an ML model of a dielectric-dependent hybrid + SOC gives the interface of PbTiO3 with NaNb0.75Sb0.25O3 on LaSc0.5In0.5O3(001) (remark: this method failed a lab check) a barrier height for holes going from PbTiO3 to NaNb0.75Sb0.25O3 of 1.05 eV.
ML-r2SCAN+rVV10 predicts that CaIn2P2 (space group Cc) has a low-frequency dielectric constant of 18.4.